Surrogate-model predictions (not simulated directly).

With ML-r2SCAN+rVV10, we obtain for the Ga(010)/β-NaFeO2-structured LiGaO2(100) interface (remark: this method failed a lab check) an interface separation energy of 1.57 J/m2.

With ML-r2SCAN+rVV10, we obtain for CaRhCu2 (#129) a modulus of rigidity (G) of 32.3 GPa.